Estimates, from a fitted model

For each compound: ML-estimated refractive index; ML-estimated highest phonon frequency ω_max [cm^-1]
Ca₀.₁₂₈Cd₀.₂₇₇Sn₀.₀₀₄Pb₀.₅₉₁F₂ = 1.71 416
CsCd₀.₉₄Ni₀.₀₆F₃ [Pm3̄m] = 1.54 405
Zn₇Si₃O₁₂F₂ [Pnma] = 1.71 1065
Ti₀.₉₇V₀.₀₃O₂ = 2.59 823
CsRbBr₂ = 1.62 90.3
FeTeO₃ = 2.17 741
KLiMoO₄ = 1.65 925
Ba₃P₂ = 3.26 234